Approximate values from a learned model for materials that may not exist (not first-principles results)

We ran ML-r²SCAN with HSE06 band edges on interstitial hydrogen (Hᵢ) in gallium monophosphide in #216 (at the allowed chemical potentials that minimize its formation energy) (remark: further charges may be stable) and found that its E_form (EF at midgap) is 2.3 eV.